Values estimated by a neural network for materials that may not exist (not calculations)

When SrNd2Si2O8 [Cm] (at 300 K) is calculated with ML-r²SCAN+rVV10, the isotope-pure lattice thermal conductivity (LTC) is 2.0 W/m·K.
When Ba₂O₅Ta [P1̄] (at 300 kelvin) is calculated with ML-r2SCAN, the isotope-pure lattice thermal conductivity (LTC) is 1.3 W/m·K.
When Ca₆Gd₃O₁₈SbTa₂ [C222₁] (at 300 kelvin) is calculated with ML-r2SCAN, the isotope-pure lattice thermal conductivity (LTC) is 1.7 W/m·K.
We ran ML-r2SCAN on MgZrTa2O8 [P2] (temperature: 300) and found that its κL (avg., isotopically pure, 300 K, r2SCAN-BTE) is 6 W/m·K.